Calculated results with some random noise added

## monoclinic HfO2, Mg_Hf-S_O pair
approximate HSE06 results
remark: Mg_Hf–S_O(+6) may not be converged; Mg_Hf–S_O(+4) may not be converged
ε(+6/+4) measured down from the conduction band edge: 5.21 eV

## 4H-SiC, B at a site normally held by Si directly beside an interstitial F atom
approximate HSE06 results
remark: B_Si–F_i can rearrange into a lower defect
binding energy (attraction positive) for B_Si(-1) + F_i(-1) → B_Si–F_i(-2): -0.34 eV